SrFe2O(BO3)2 in R32, No. 155
functional: ML-r²SCAN+U and HSE06
ε_s: 6.6

Ca2Bi2Se5 in P-3m1, No. 164, Nb_{Se} defect
functional: ML-HSE06
remark: further charges may be stable
trap level E_t − E_v (0/1−): 0.97 eV

Ba2Ga2SbPS2 in R3m, No. 160
functional: ML-r²SCAN+rVV10
ε_s: 14.6

Ti2CP in R-3
functional: ML-r²SCAN
ρ(300 K): 27.6 μΩ-cm

K3Li3Ga4Fe2O12 in P21, No. 4
functional: ML-r²SCAN
formation enthalpy: -2.02 eV atom⁻¹

Na2CeUTe4 in P2/m
functional: ML-r²SCAN+rVV10
estimated band-gap energy: 0.36 eV

film of La4Rh3 on AlN(0001)
functional: ML-r²SCAN
specific interfacial energy: 1.52 J m⁻²

AlP/AlxGa1−xP (x = 0.5625) on Si(001)
functional: ML-HSE06+SOC
remark: this method failed a lab check
barrier height for electrons going from AlP to Al0.5625Ga0.4375P: 0.23 eV

Mo3Ni/a-HfO2
functional: ML-r²SCAN
remark: a learned potential made the glass; this method failed a lab check
gate electrode EWF: 3.95 eV

InxAl1−xP (x = 0.625)/AlAs1−xSbx (x = 0.375) on In0.125Al0.875As(001)
functional: ML-HSE06+SOC
remark: this method failed a lab check
barrier height for holes going from In0.625Al0.375P to AlAs0.625Sb0.375: -0.75 eV

Ge3TlAs (310) surface in Pm-3m, No. 221
functional: ML-r²SCAN+rVV10
surface energy σ: 0.56 J m⁻²

SrZrTi3O9 in P-6c2, No. 188
functional: ML-r²SCAN
average electron effective mass: 4.7 m_e

Ba2SnO4 in Cmce, Ba migration by the vacancy mechanism, charge: 2, path: the easiest
functional: ML-r²SCAN on a learned potential's paths
migration barrier E_m: 1.44 eV

NiMoOF4 in P21/c
functional: ML-r²SCAN+U
bulk modulus: 87 GPa

Ag2BiO4 (110) surface in P43, No. 78
functional: ML-r²SCAN
ionization potential: 5.56 eV

CaMg4Si2 in P42/mnm, (211) surface
functional: ML-r²SCAN
surface energy σ: 0.82 J m⁻²